Machine-learning estimates, not calculations

* β-Si₃N₄, K_Si–Nb_Si complex: ML-predicted DFT-HSE06 (remark: shallow levels aren't counted) Ec − ε(+/0) 5.08 eV
* wurtzite GaN [P6₃mc, No. 186], Na_Ga–Sn_Ga complex: estimated DFT-HSE06 (remark: shallow levels aren't counted) Ec − ε(+/0) 2.94 eV
* zincblende ZnTe, Br_Te–Si_Zn complex: ML-estimated DFT-HSE06 (remark: shallow levels aren't counted) Ec − ε(3+/+) 1.68 eV
* zircon (ZrSiO₄), Be_Si–Oᵢ complex: ML-DFT-HSE06 (remark: shallow levels aren't counted) Ec − ε(+/0) 5.62 eV
* hexagonal BN, C_B–Niᵢ complex: ML-predicted DFT-HSE06 (remark: shallow levels aren't counted) Ec − ε(0/-) 1.47 eV
* diamond cubic Si [Fd-3m], Ni on Si's site next to a vacancy of Si: ML-DFT-HSE06 (remark: shallow levels aren't counted) Ec − ε(0/-) 0.48 eV
* rhombohedral AlLaO₃ [R3̄c, No. 167], Li_Al–Sn_La complex: ML-estimated DFT-HSE06 (remark: shallow levels aren't counted) Ec − ε(-/3-) 1.13 eV
* beta-Ga₂O₃ [C2/m, No. 12], Mn_Ga–Ti_Ga complex: ML-estimated DFT-HSE06 (remark: shallow levels aren't counted) Ec − ε(+/0) 1.86 eV
* 2H-AlN, Mg_Al–Nᵢ complex: surrogate DFT-HSE06 (remark: shallow levels aren't counted) Ec − ε(2+/+) 4.76 eV
* baddeleyite-type HfO₂, F_O–P_Hf complex: ML-predicted DFT-HSE06 (remark: shallow levels aren't counted) Ec − ε(2-/4-) 0.33 eV
* ordered Hf₀.₅Zr₀.₅O₂ [Pc, No. 7], B_Hf–Li_Zr complex, alloy in an ordered configuration: ML-estimated DFT-HSE06 (remark: shallow levels aren't counted) Ec − ε(2-/4-) 3.55 eV